Estimates, from a fitted model

# ML-estimated mean atomic volume [Å³ per atom]; ML-estimated melting point [K]
Mn₂AgO₂ (Imma, orthorhombic) is 12.93, 1400
Ag₃AsSe₃S is 23.9, 790
CrSr₂ClO₄ is 16.74, 1600
Na₄Si₃C₂O₁₂ is 12.11, 1100
Bi₅Nb₂Cl₉O₄ is 23.5, 740
CeAg₂Cl₄O₂ is 22.0, 700
Li2Pd3P is 13.82, 1200
K₄Cu₇As₄W₂O₁₈ is 15.10, 1000
Co₃Hf₃O is 14.29, 1900
ordered Mg₀.₅Zn₀.₅BaSe₂ (I-42m, tetragonal) is 27.9, 1500
Ba₂Cr₈GeRh₄O₃₄ is 14.34, 1200
B₂Pb₂O₅ is 13.85, 1200
Li₃Nd₂RbTe₅ is 31.1, 1300
AuLi₂ (P6/mmm, hexagonal) is 15.34, 960
CuSe₁.₆Te₂.₄H₂Pb₆O₂₀ is 14.42, 1000
H3Cl3N2 is 15.63, 240
FeH6F6S2O2Br2 is 13.96, 380
GaSb₀.₉₂P₀.₀₈ is 27.7, 970
P2/c TiGeO3 is 13.36, 1200
Ba6Na2Cr2Os2O17 is 13.90, 1600
Na2Li5In4 is 21.4, 800
CrNb₂C₆ is 9.45, 2400
ReGaSr₂O₆ is 12.20, 1900
HfRb₂As₂F₁₆ is 16.25, 580
InSb₀.₂₅As₀.₇₅ is 29.3, 1000
Co0.1SbNi0.9 is 17.27, 1300
C7H9S3O4 is 11.10, 410
I-43d SrSm2Te4 is 33.9, 1700
GaZn₂TlS₄ is 22.2, 1200
P2/c Y2Bi5F21 is 13.93, 960
Ta₂Tl₃AsTe₁₁ is 31.8, 880
InRbO₂ is 15.44, 1700